ML estimates for real and hypothetical materials (not first-principles results).

ML-r2SCAN+rVV10 with HSE06 band edges run on monoclinic TaAs2(20-1)/zinc-blende AlSb(111)A interface, lattice match 3 (remark: this method failed a lab check) finished: n-type Schottky barrier height = 0.98 eV
ML-r²SCAN run on Cd3WN4 in Pmn2_1, No. 31 finished: εs = 12.3
ML-r2SCAN+rVV10 with HSE06 band edges run on Mg2HgTe3 in Cc, No. 9, Al(Mg) center (remark: further charges may be stable) finished: (0/+) thermodynamic transition level above the valence band edge = 2.00 eV
ML-r2SCAN+rVV10 run on In4ON3 in I-42m, (101) surface finished: work function = 4.18 eV
ML-r2SCAN and r2SCAN+rVV10 run on K2Ag2SrCl6 in P1, No. 1 finished: εs = 6.9
ML-r2SCAN, quasi-harmonic to first order run on Mn6GeSb in P-6m2 finished: average linear CTE at room temperature (r2SCAN) = 18.9 ppm/K
ML-r2SCAN+U run on Mn3WO6 in R-3, (11-23) surface finished: ionization energy = 4.99 eV
ML-r²SCAN run on Ba3CaMg in Cmcm, No. 63 finished: compression modulus = 11.2 GPa